ML estimates for known or invented materials:

Ni2GaAlS5 (space group #160); ML-r2SCAN+rVV10 (remark: without LO-TO splitting); top optical phonon: 459 cm⁻¹
TaNi2Ga on AlGaN2(000-1); ML-r2SCAN with HSE06 band edges (remark: this method failed a lab check); electron barrier: 1.96 eV
Ir3Ti on amorphous SiO2; ML-DFT (r2SCAN) (remark: a learned potential made the glass; this method failed a lab check); effective work function: 4.51 eV
rooseveltite (bismuth arsenate), substitutional Pr on the Bi site, growth conditions giving the lowest defect formation energy; ML-r2SCAN with HSE06 band edges (remark: further charges may be stable); formation energy with Fermi level in mid gap: 0.05 eV
P21/m HfTe3(001) on F-43m InP(110); ML-r2SCAN+rVV10 with HSE06 band edges (remark: this method failed a lab check); electron barrier: 0.92 eV
glassy Ge23Te39As19Se19; ML-r2SCAN+rVV10 (remark: a learned potential made the glass); density: 5.00 g/cm³
Ni(001) coating on ζ-Fe2N-structured V2C(111); ML-r2SCAN+rVV10 (remark: this method failed a lab check); work of separation: 4.30 J/m²
YHfO3F (space group #4); ML-DFT (r2SCAN); bulk modulus: 162 GPa